This document contains no calculations or measurements, only machine-learned estimates of what each named method would give. Some random noise has been added.

What does estimated r2SCAN give for the minimum segregation energy (interface minus semiconductor interior, at the most favourable site) of substitutional As placed at the amorphous La2O3-on-Ge(001) interface (remark: an idealized interface; a learned potential made the glass)? about -1.12 eV.
Applied to a complex of B at a site normally held by In and Be at a site normally held by In at nearest-neighbour separation in bixbyite In2O3 (remark: all defects neutral), estimated HSE06 gives the defect-pair binding energy as 0.6 eV.
For Ge with Ga on a host lattice site sitting right next to the Mn interstitial, the estimated HSE06 binding energy (drop in energy from two distant neutral defects to one neutral pair) is 1.4 eV.
For SiO2(0001) (quartz structure) coated with Co(0001), with 0.38 ML of Cl at the boundary (remark: this method failed a lab check: a work of adhesion's change between two substrates), the estimated r2SCAN+rVV10 relaxed work of separation (impurity left on the energetically preferred surface) is about 0.41 J/m².
For the Pt3Si (cementite type)/Ge(001) interface with interstitial Hf (remark: an idealized interface), the estimated r2SCAN dopant segregation energy (positive if the dopant prefers the semiconductor interior to every interface site) is about -2.32 eV.
The entry for the 1NN complex of the Sb-on-Ge substitution with the Zr_Ge substitutional defect in SiGe, ordered as zinc blende (the real alloy is random) records the estimated HSE06 binding energy (neutral pair relative to its separate neutral parts, positive if bound) as 0.9 eV.
For a system consisting of the Ca(111)-on-N-ended ε-Fe2N-type Ta2N(11-21) interface carrying 2.0 atoms/nm² of B (remark: not checked against measurements), the estimated r2SCAN film-substrate work of separation (including relaxation, with the impurity remaining on the surface where it is more stable) is 2.14 J/m².
According to estimated r2SCAN+rVV10, the relaxed work of adhesion for the Ag(111)/LaOBr(001) (matlockite structure) interface after the addition of S at 13.4 atoms per nm² (remark: this method failed a lab check: a work of adhesion's change between two substrates) equals 0.4 J/m2.
Going by estimated HSE06, the pair dissociation energy (energy needed to split the neutral pair into isolated neutral defects) for the nearest-neighbour pair of the F-on-Si substitution and Ag on the Ge sublattice in SiGe, ordered as zinc blende (the real alloy is random) should be about 2.5 eV.
Estimated HSE06 neutral-pair binding energy for one Br atom in place of a host C atom and the F-on-C substitution side by side in C (Fd-3m): 6.44 eV.
